compound & theory & remark & effective work function of the metal on the dielectric [eV] \\
\hline
W$_3$Hf deposited on amorphous hafnium oxide & ML-r2SCAN meta-GGA & a learned potential made the glass; this method failed a lab check & 3.7 \\
Bi$_3$Ba deposited on amorphous zirconia, with 7 interfacial O atoms per nm² & ML-r2SCAN meta-GGA & a learned potential made the glass; this method failed a lab check & 4.5 \\
CuHf deposited on amorphous zirconia & ML-r2SCAN meta-GGA & a learned potential made the glass; this method failed a lab check & 3.7 \\
PbTi on amorphous HfO2 & ML-r2SCAN meta-GGA & a learned potential made the glass; this method failed a lab check & 3.7 \\
Ni$_3$Zr deposited on amorphous hafnium oxide, with 7 interfacial O atoms per nm² & ML-r2SCAN meta-GGA & a learned potential made the glass; this method failed a lab check & 4.3 \\
Lu$_3$Tc deposited on amorphous silica & ML-r2SCAN meta-GGA & a learned potential made the glass; this method failed a lab check & 3.3 \\
crystalline Ti$_3$VC$_4$ deposited on amorphous alumina, with 7 interfacial O atoms per nm² & ML-r2SCAN meta-GGA & a learned potential made the glass; this method failed a lab check & 4.2 \\
crystalline MoTc deposited on amorphous alumina & ML-r2SCAN meta-GGA & a learned potential made the glass; this method failed a lab check & 4.3 \\
crystalline Zr$_3$Tl deposited on amorphous zirconia & ML-r2SCAN meta-GGA & a learned potential made the glass; this method failed a lab check & 3.6 \\
RuTi deposited on amorphous alumina & ML-r2SCAN meta-GGA & a learned potential made the glass; this method failed a lab check & 3.9 \\
TaSi deposited on amorphous hafnium oxide & ML-r2SCAN meta-GGA & a learned potential made the glass; this method failed a lab check & 4.0 \\
largely disordered HfPt deposited on amorphous silica & ML-r2SCAN meta-GGA & a learned potential made the glass; this method failed a lab check & 3.7 \\
Mo$_3$Ir deposited on amorphous zirconia & ML-r2SCAN meta-GGA & a learned potential made the glass; this method failed a lab check & 4.1 \\
crystalline Hf$_3$TaN$_4$ deposited on amorphous hafnium silicate & ML-r2SCAN meta-GGA & a learned potential made the glass; this method failed a lab check & 4.9 \\
crystalline VWN$_2$ deposited on amorphous hafnium oxide, with 7 interfacial O atoms per nm² & ML-r2SCAN meta-GGA & a learned potential made the glass; this method failed a lab check & 5.5 \\
Cr$_3$Ag deposited on amorphous hafnium oxide & ML-r2SCAN meta-GGA & a learned potential made the glass; this method failed a lab check & 3.9 \\
Re$_3$Pd deposited on amorphous hafnium oxide, with 7 interfacial O atoms per nm² & ML-r2SCAN meta-GGA & a learned potential made the glass; this method failed a lab check & 5.3 \\
HfLa deposited on amorphous zirconia & ML-r2SCAN meta-GGA & a learned potential made the glass; this method failed a lab check & 3.6 \\
Bi$_3$Rh deposited on amorphous hafnium oxide & ML-r2SCAN meta-GGA & a learned potential made the glass; this method failed a lab check & 4.4 \\
crystalline PdAl on amorphous ZrO2 with 2 O/nm² between them & ML-r2SCAN meta-GGA & a learned potential made the glass; this method failed a lab check & 4.0 \\
In$_3$Hf deposited on amorphous hafnium silicate & ML-r2SCAN meta-GGA & a learned potential made the glass; this method failed a lab check & 4.2 \\
Zr3Nb on amorphous HfSiO4 & ML-r2SCAN meta-GGA & a learned potential made the glass; this method failed a lab check & 3.9 \\
ZrY deposited on amorphous alumina & ML-r2SCAN meta-GGA & a learned potential made the glass; this method failed a lab check & 3.4 \\
largely disordered AgSi deposited on amorphous alumina & ML-r2SCAN meta-GGA & a learned potential made the glass; this method failed a lab check & 4.1 \\
AuSr deposited on amorphous silica & ML-r2SCAN meta-GGA & a learned potential made the glass; this method failed a lab check & 2.9 \\
crystalline Au$_3$V deposited on amorphous zirconia & ML-r2SCAN meta-GGA & a learned potential made the glass; this method failed a lab check & 4.4 \\
Ti$_3$W deposited on amorphous alumina & ML-r2SCAN meta-GGA & a learned potential made the glass; this method failed a lab check & 3.7 \\
crystalline tantalum carbide deposited on amorphous hafnium silicate, with 7 interfacial O atoms per nm² & ML-r2SCAN meta-GGA & a learned potential made the glass; this method failed a lab check & 4.4 \\
Be$_3$Re deposited on amorphous silica & ML-r2SCAN meta-GGA & a learned potential made the glass; this method failed a lab check & 3.9 \\
largely disordered Mo$_3$Ru deposited on amorphous alumina, with 2 interfacial O atoms per nm² & ML-r2SCAN meta-GGA & a learned potential made the glass; this method failed a lab check & 4.4 \\
Hf$_3$Rh deposited on amorphous alumina & ML-r2SCAN meta-GGA & a learned potential made the glass; this method failed a lab check & 3.7 \\
Mo$_3$Sr deposited on amorphous hafnium oxide & ML-r2SCAN meta-GGA & a learned potential made the glass; this method failed a lab check & 3.3 \\